{"formula": "Mg3Ga2Si8Hg3P14", "sg": "Cc", "xc": "ML-DFT-r2SCAN", "Poisson ratio": 0.26}
{"formula": "Sc2MnIn", "sg": "Fm-3m", "xc": "ML-DFT-r2SCAN", "Poisson ratio": 0.29}